Surrogate-model predictions

estimated r2SCAN+rVV10 run on Fm-3m Ir(111) on Pnma TiSi(210) finished: work of separation = 4.8 J/m2
estimated r2SCAN+rVV10 run on ferroelectric orthorhombic HfO2(100) deposited on MgCN2(01-12) finished: work of separation = 1.12 J/m2